GaNaSeS (I2$_1$2$_1$2$_1$) was studied in ML-r²SCAN, where its predicted band gap equals 2.91 eV.